Estimates, from a fitted model

Columns: ML-estimated melting point [K]; ML-estimated thermal conductivity [W/(cm K)]; ML-estimated bulk modulus B [GPa]; ML-estimated energy of formation [eV per atom]; ML-estimated atomic volume [Å³/atom]
CdCu2 = 1000, 1.79, 107, -0.03, 14.36
Na3C60 = 1900, 0.82, 120, 0.02, 9.01
P6/mmm NiAg2 = 1200, 1.27, 123, 0.13, 14.99
Hf0.85Ta0.15 = 2100, 0.178, 108, -0.02, 21.7
Cs12In2FeAs7 = 870, 0.0057, 16.7, -0.55, 39.4
FBr0.6I0.4 = 330, 0.0084, 11.0, -0.98, 23.3
LaAg3Cl6 = 740, 0.00307, 33.1, -1.48, 24.6
EuBr3 (europium(III) bromide) = 880, 0.0114, 23.8, -2.03, 30.1
BaC2N2Cl4 = 580, 0.0122, 17.4, -0.94, 22.1
CPt = 1500, 0.254, 234, 0.29, 11.67
RbGe2N3 = 1500, 0.108, 132, -0.37, 14.15
HSeCN = 370, 0.0291, 9.8, 0.26, 16.19
Na3FeO2 = 1200, 0.0334, 47.0, -1.39, 16.05
MnCrCoIr5 = 2000, 0.277, 257, -0.18, 13.52
LaSc2Sn3Br6Cl2 = 820, 0.0065, 24.1, -1.65, 30.8
LiMgIn4 = 650, 0.57, 41.8, -0.19, 23.5
CdSO3 (cadmium sulfite) = 980, 0.0187, 52, -1.43, 13.75
Ti2AlSiCu2O7 = 1600, 0.0234, 159, -2.65, 10.57
Ca2BiPO6 = 1500, 0.0174, 76, -2.72, 13.91
cubic LaAs2Sn (Fm-3m, no. 225) = 1400, 0.089, 68, -0.89, 25.6
Ca0.96Sr0.04F2 = 1600, 0.068, 82, -4.24, 13.69
K6Ni25S27 = 1200, 0.0475, 44.4, -0.64, 17.91
Tb2NBr3 = 1300, 0.0159, 33.4, -2.12, 26.0
AlPdCl4 = 550, 0.0153, 13.3, -1.37, 25.7